A fitted model's guesses for possibly hypothetical materials (not calculations)

formula & space group & functional & result \\
\hline
Fe₃Co₄Pd₂O₉ & P1̄ & ML-r2SCAN+U shifted to the HSE06 gap & long-wavelength birefringence 0.251 \\
MnIn₂SnBr₄ & C2/m & ML-r2SCAN+rVV10 shifted to the HSE06 gap & 589 nm absorption coefficient due to k-conserving transitions 3.2 per μm \\